Estimates for ideal, clean interfaces

{"formula": "P-3m1 TiTe2(0001) on R-3 CaPtF6(01-12)", "xc": "ML-estimated r2SCAN+rVV10", "remark": "this method failed a lab check: work of separation", "interface separation energy [J m-2]": 0.21}